ML estimates:

We ran ML-r2SCAN+rVV10 and r2SCAN on Cd5TeS4 [R3m] and found that its total integrated IR intensity is 2535 km/mol.
When orthorhombic S4SiSr2 [Pnma] is calculated with ML-r2SCAN+rVV10 and r2SCAN, the total integrated IR intensity is 2492 km/mol.
We ran ML-r²SCAN on LiGaGe [F-43m] and found that its total integrated IR intensity is 515 km/mol.
When LaMg2TaN4 [Pmn21] is calculated with ML-r²SCAN, the total integrated IR intensity is 8959 km/mol.
We ran ML-r2SCAN+U and HSE06 on monoclinic Hf3O9V2 [C2/c] and found that its total integrated IR intensity is 16058 km/mol.
When tetragonal AgAlS4Zn2 [I-42m] is calculated with ML-r²SCAN, the total integrated IR intensity is 2592 km/mol.
When monoclinic GeMnNa2O4 [Pc] is calculated with ML-r2SCAN+U and HSE06, the total integrated IR intensity is 3286 km/mol.
We ran ML-r2SCAN+rVV10 and r2SCAN on hexagonal Br3KNi [P63/mmc] and found that its total integrated IR intensity is 368 km/mol.